| formula | symmetry | theory | electron mass (along c) [m_e] |
|---|---|---|---|
| BiInKPSb2 | Pnma | ML-r²SCAN | 0.52 |
| Cs3Mg2H7 | P21/m | ML-r²SCAN | 0.90 |
| AuCsS2 | Ibam | ML-r2SCAN+rVV10 | 0.50 |
| AsK2Te3 | P21/c | ML-r2SCAN+rVV10 | 0.69 |
| ordered Rb0.5Li0.5FeSi2O6 | I4/mmm | ML-r2SCAN+U | 42 |
| BaBe2CrO5 | I4/mcm | ML-r2SCAN+U | 3.1 |
| BaAl2O4 (barium aluminate) | R-3c | ML-r²SCAN | 0.45 |
| RbBaCaAl2F11 | P-1 | ML-r2SCAN+U | 0.53 |